{"compound": "Ga5Ag6Ca3", "space_group": "Immm", "method": "ML-DFT-r2SCAN", "formation energy [eV per atom]": -0.31}
{"compound": "EuCsSe2", "space_group": "P6_3/mmc", "method": "ML-r²SCAN+rVV10", "plasma frequency [eV]": 1.15}
{"compound": "GaCd2AgTe4", "space_group": "C2", "system": "Cd vacancy defect, in the growth limit that most favours this defect", "method": "ML-r²SCAN+rVV10 with HSE06 band edges", "remark": "further charges may be stable", "formation energy with Fermi level in mid gap [eV]": 0.72}
{"compound": "elemental barium (Ba)", "space_group": "P6_3/mmc", "system": "Si at infinite dilution", "method": "ML-DFT-r2SCAN", "heat of solution from its element [eV]": -0.30}
{"compound": "In0.25Al0.5Ga0.25N/InxGa1−xN (x = 0.1875), (0001) orientation, at the in-plane lattice constant of Al0.5625Ga0.4375N", "method": "ML-HSE06 with spin–orbit coupling", "remark": "this method failed a lab check", "electron barrier from the first layer into the second [eV]": -0.36}
{"compound": "MnLa2N2", "space_group": "Immm", "method": "ML-DFT-PBEsol", "phonon-limited resistivity at 300 K [μΩ cm]": 76}
{"compound": "BaTa2O11Sb2", "space_group": "R-3m", "method": "ML-DFT-r2SCAN", "hole mass [m_e]": 2.95}
{"compound": "melt-quenched amorphous Se-Sb-Ge (34 at.% Sb and 13 at.% Ge, balance Se)", "method": "ML-r²SCAN with HSE06's shift", "remark": "a learned potential made the glass; this method failed a lab check", "estimated Tauc gap [eV]": 1.03}
{"compound": "Cs2Al2O(NbO4)2", "space_group": "P-1", "method": "ML-DFT-r2SCAN", "hole mass [m_e]": 12.5}
{"compound": "Ag4C2S3O10", "space_group": "P1", "system": "Ag diffusion via vacancies, ion charge: 1, path: the easiest", "method": "ML-r²SCAN on a learned potential's paths", "migration barrier [eV]": 0.20}
{"compound": "stack of two CrSe3 monolayers", "method": "ML-r²SCAN+rVV10", "remark": "this method failed a lab check", "work of separation [J/m²]": 0.367}
{"compound": "melt-quenched amorphous Te-Sb-Si (9 at.% Sb and 6 at.% Si, balance Te)", "method": "ML-r²SCAN+D3", "remark": "a learned potential made the glass", "estimated gap without tail states [eV]": 0.89}
{"compound": "Ti3Ta3Sb2", "space_group": "R32", "system": "(21-31) surface", "method": "ML-DFT-r2SCAN", "work function [eV]": 3.73}
{"compound": "melt-quenched amorphous silicon hafnium indium oxide (Hf/(Si+Hf+In) = 0.32, In/(Si+Hf+In) = 0.19)", "method": "ML-DFT-r2SCAN", "remark": "a learned potential made the glass", "static dielectric constant": 9.4}
{"compound": "RuO7N2", "space_group": "Cmcm", "system": "N diffusion via vacancies, ion charge: 1, path: the easiest", "method": "ML-r²SCAN on a learned potential's paths", "migration barrier [eV]": 1.40}
{"compound": "TiBa3MgB3P3O18", "space_group": "P-6c2", "method": "ML-r²SCAN, quasi-harmonic to first order", "mean linear thermal expansion at 300 K by r2SCAN [10⁻⁶/K]": 5.2}